Values estimated by a neural network (not simulated directly):

- C11H11Cl4N3OPd (P-1): ML-hybrid DFT (HSE06) estimated band-gap energy 2.95 eV